Properties predicted by machine learning for possibly hypothetical materials (not calculations):

According to ML-r²SCAN+rVV10 with HSE06 band edges, tetragonal SrMoO4(101) on trigonal CaZn2As2(10-11) has a valence band lineup (SrMoO4 measured from CaZn2As2) of -4.54 eV.

According to ML-r²SCAN+rVV10 with HSE06 band edges, I-42m Cu2ZnGeS4(110) on F-43m GaAs(111)A, fit 2 has a valence band lineup (Cu2ZnGeS4 measured from GaAs) of -0.65 eV.

At the ML-r²SCAN+rVV10 with HSE06 band edges level, perovskite GdGaO3(100) on rhombohedral MoS2(0001) (remark: 4f levels left out) shows a valence band lineup (GdGaO3 measured from MoS2) of -2.06 eV.

At the ML-r²SCAN+rVV10 with HSE06 band edges level, cubic CoCr2O4(111) on orthorhombic CsS(101) shows a valence band lineup (CoCr2O4 measured from CsS) of -0.52 eV.